Estimates, from a fitted model

Each compound, then its ML-estimated high-frequency relative permittivity
Mg3Co2H4Se2S5: 4.91
K7Re2F15: 1.98
Si2As5: 12.0
Ga0.46In0.54N: 5.9
HgFe2S4: 8.5
Ba3Sr3Li18Mo2O19: 3.64
Zn(BrO3)2: 3.30
Ga2NiSe4: 8.2
KFe(WO4)2: 3.57
Al0.64In0.13Ga0.069Ge0.161N: 4.59
Ca4PSbO: 7.1
Bi1.97Cr0.03Te3: 35.0
BaBe2P2: 8.8
TbEuO3: 4.22
Na3GdIBr7: 3.27
Ca3Al4As6: 8.7
Ba3As2: 9.6
Nd6GdTa3O18: 4.46
SbBr2: 6.1
Ce2Sb3P11O26: 3.03
Sn0.1Pb0.9Br4: 4.71
LiAs3S2O12: 3.03
Al0.64Zn0.026In0.104Ga0.23N: 4.52
La5CoO9: 4.63